Estimated by a model fitted to DFT

We ran ML-predicted HSE06 on W on Cu's site next to interstitial Be in cuprite Cu2O and found that its binding energy (attraction positive) for W_Cu(+1) + Be_i(0) → W_Cu–Be_i(+1) is 0.6 eV. When Cu occupying one Zr site as a nearest neighbour of W at a site normally held by Hf in Hf0.5Zr0.5O2 in hafnia's polar orthorhombic form, with Hf and Zr in alternate (001) planes is calculated with ML-HSE06, the pair binding energy (Cu_Zr(-2) + W_Hf(+1) → Cu_Zr–W_Hf(-1)) is 1.3 eV.